Estimated by a model fitted to DFT

1. Pm-3m YMg(110) on R-3c LaAlO3(11-20): ML-predicted r2SCAN+rVV10 (remark: this method failed a lab check: work of separation) work of separation (WoS) 2.38 J/m2
2. YCu5(11-21) on Mg2Sn(111): ML-predicted r2SCAN+rVV10 (remark: this method failed a lab check: work of separation) work of separation (WoS) 1.74 J/m2
3. LaNi2(100) on Ge2Sb2Te5(0001): ML-predicted r2SCAN+rVV10 (remark: this method failed a lab check: work of separation) work of separation (WoS) 2.28 J/m2
4. bcc W(111) on trigonal La2O3(01-11): ML-predicted r2SCAN+rVV10 (remark: this method failed a lab check: work of separation) work of separation (WoS) 1.74 J/m2
5. Si(110) on MgV2O6(001): ML-predicted r2SCAN+rVV10 work of separation (WoS) 1 J/m2
6. NbP(001) on AgAlSe2(101): ML-predicted r2SCAN+rVV10 (remark: this method failed a lab check: work of separation) work of separation (WoS) 2.21 J/m2
7. Ta3N5(011) (pseudobrookite type) covered by CoAl(110): ML-predicted r2SCAN+rVV10 (remark: this method failed its lab check) interfacial cleavage energy 1.64 J/m2
8. LiGa(110) on BaCu2Se2(001): ML-predicted r2SCAN+rVV10 (remark: this method failed a lab check: work of separation) work of separation (WoS) 1.61 J/m2
9. TiAl3(101) on Ba4Sb2O(001): ML-predicted r2SCAN+rVV10 (remark: this method failed a lab check: work of separation) work of separation (WoS) 1.21 J/m2
10. P63/mcm Nb5N6(10-12) on Pnma Cr3C(010): ML-predicted r2SCAN+rVV10 work of separation (WoS) 4.28 J/m2
11. RbIO3(11-20) on CdTe(110): ML-predicted r2SCAN+rVV10 work of separation (WoS) 0.5 J/m2
12. Ti3B4(001) on HoRh(100): ML-predicted r2SCAN+rVV10 work of separation (WoS) 4.19 J/m2
13. CoAl(110) on ZnTiO3(10−14) (ilmenite structure): ML-predicted r2SCAN+rVV10 (remark: this method failed a lab check: a work of adhesion's change between two substrates) interfacial cleavage energy 1.82 J/m2
14. LaOBr(001) (matlockite type) covered by K(110): ML-predicted r2SCAN+rVV10 (remark: this method failed a lab check: a work of adhesion's change between two substrates) interfacial cleavage energy 0.35 J/m2
15. ZnTiO3(0001) (ilmenite type) covered by K(110): ML-predicted r2SCAN+rVV10 (remark: this method failed a lab check: a work of adhesion's change between two substrates) interfacial cleavage energy 1.04 J/m2
16. Zr2InN(0001) on YPt3(111): ML-predicted r2SCAN+rVV10 work of separation (WoS) 4.34 J/m2
17. V3S(110) on Mo2GaC(0001): ML-predicted r2SCAN+rVV10 work of separation (WoS) 4.15 J/m2
18. CaI2(0001) on BeSiN2(010): ML-predicted r2SCAN+rVV10 work of separation (WoS) 0.26 J/m2
19. Ti4O5(100) on Au(110): ML-predicted r2SCAN+rVV10 work of separation (WoS) 2.29 J/m2
20. TiRu(110) on Ti(10-10): ML-predicted r2SCAN+rVV10 work of separation (WoS) 4.58 J/m2
21. HfB12(111) on ZrW2(111): ML-predicted r2SCAN+rVV10 work of separation (WoS) 7.88 J/m2
22. Cu(111) on LiGa(111): ML-predicted r2SCAN+rVV10 work of separation (WoS) 1.75 J/m2
23. TaRuSb(110) on BP(100): ML-predicted r2SCAN+rVV10 work of separation (WoS) 3.41 J/m2
24. Fm-3m VN(100) on Cmcm ScSi(010): ML-predicted r2SCAN+rVV10 work of separation (WoS) 2.06 J/m2
25. TaN-terminated TaN(0001) (ε-TaN structure) covered by CuPd(110): ML-predicted r2SCAN+rVV10 (remark: this method has passed no lab check, and failed one on pairs that react) interfacial cleavage energy 2.33 J/m2
26. Ir(111) on HfC(001) (rock salt structure): ML-predicted r2SCAN+rVV10 (remark: this method has passed no lab check, and failed one on pairs that react) interfacial cleavage energy 3.65 J/m2
27. TiAl(101) on trigonal GeO2(10-10): ML-predicted r2SCAN+rVV10 (remark: this method failed a lab check: work of separation) work of separation (WoS) 3.55 J/m2
28. I4/mmm TaNi2(001) on I4/mmm Sr4P2O(001): ML-predicted r2SCAN+rVV10 (remark: this method failed a lab check: work of separation) work of separation (WoS) 1.74 J/m2
29. KBr(110) (rock salt type) covered by Fe(110): ML-predicted r2SCAN+rVV10 (remark: this method failed a lab check: a work of adhesion's change between two substrates) interfacial cleavage energy 0.5 J/m2
30. AlSb(100) on Ba2PdF6(100): ML-predicted r2SCAN+rVV10 work of separation (WoS) 1.61 J/m2
31. TaSi2(0001) on Ta2Se(001): ML-predicted r2SCAN+rVV10 work of separation (WoS) 0.91 J/m2
32. F-43m GaSb(110) on F-43m ZrCoBi(110): ML-predicted r2SCAN+rVV10 work of separation (WoS) 2.16 J/m2